Cs10Y3Zn6Bi3Sb19 [C2]; ML-hybrid DFT (HSE06); predicted band gap: 0.2 eV
TiOSe2 [Pnma]; ML-hybrid DFT (HSE06); predicted band gap: 0.5 eV
IrO48Sc7U12 [P1]; ML-hybrid DFT (HSE06); predicted band gap: 2.2 eV
Cs3Ca7H26C12N5 [R3c]; ML-hybrid DFT (HSE06); predicted band gap: 4.0 eV
NaTcO4 [I41/amd]; ML-hybrid DFT (HSE06); predicted band gap: 4.5 eV
BeHN [P-3m1]; ML-hybrid DFT (HSE06); predicted band gap: 4.6 eV
BiSc4Te3 [I4/mmm]; ML-hybrid DFT (HSE06); predicted band gap: 0.0 eV
Al2As3InSeZn [Pm]; ML-hybrid DFT (HSE06); predicted band gap: 1.9 eV
AuLiOS2Te [P-4]; ML-hybrid DFT (HSE06); predicted band gap: 1.9 eV
AlBiO6W [P-31c]; ML-hybrid DFT (HSE06); predicted band gap: 2.6 eV
Au6CaIn [R-3m]; ML-hybrid DFT (HSE06); predicted band gap: 0.0 eV
AgTeYb [F-43m]; ML-hybrid DFT (HSE06); predicted band gap: 0.6 eV
Al(NH3)F3 [Aem2]; ML-hybrid DFT (HSE06); predicted band gap: 8.7 eV
Co3Na3Se16Ti6 [P21]; ML-hybrid DFT (HSE06); predicted band gap: 1.0 eV
Au8GaIn3O8Ta [P63/mmc]; ML-hybrid DFT (HSE06); predicted band gap: 0.0 eV
Ba3Al4Ge3P6 [P21/c]; ML-hybrid DFT (HSE06); predicted band gap: 1.2 eV
ScInH28C8N4F10 [P1]; ML-GW (G0W0 from r2SCAN); predicted band gap: 10.0 eV
LaSe3Sn [R-3]; ML-HSE06+D3; predicted band gap: 1.2 eV
O6SeU [P-1]; ML-hybrid DFT (HSE06); predicted band gap: 4.3 eV
KPb2I5 [I4/mcm]; ML-hybrid DFT (HSE06); predicted band gap: 2.9 eV
Sc2Ge2O7 [C2/m]; ML-hybrid DFT (HSE06); predicted band gap: 6.3 eV
IO4Tl [I41/a]; ML-hybrid DFT (HSE06); predicted band gap: 3.5 eV
Ca2O8Pb3 [C2/m]; ML-DD-r2SCANH with spin-orbit coupling; predicted band gap: 3.3 eV
BaZn9Sn3Te18Au3Se6 [R3]; ML-hybrid DFT (HSE06); predicted band gap: 0.0 eV
Cl4I2NbRb2 [Fmmm]; ML-hybrid DFT (HSE06); predicted band gap: 1.5 eV
As2BBa6GaO2S4 [P1]; ML-hybrid DFT (HSE06); predicted band gap: 2.1 eV
F7GeN [Pmn21]; ML-hybrid DFT (HSE06); predicted band gap: 7.1 eV
Ag2K13P5 [P63/mmc]; ML-G0W0 with spin-orbit coupling; predicted band gap: 1.4 eV
Rb3NaAgHg2I7 [R3]; ML-DD-RSH-CAM with spin-orbit coupling; predicted band gap: 3.3 eV
Tl2GeBr2Cl4 [C2/m]; ML-hybrid DFT (HSE06); predicted band gap: 2.6 eV
YScBe2B2O8 [P1]; ML-hybrid DFT (HSE06); predicted band gap: 6.5 eV
Al11Ga12P23Sn2 [P3m1]; ML-hybrid DFT (HSE06); predicted band gap: 0.7 eV